Q: What does ML-r²SCAN+rVV10 give for Cs3Gd3Be8Cd5Se19 (Cmcm)?
A: The bulk modulus is 42.0 GPa.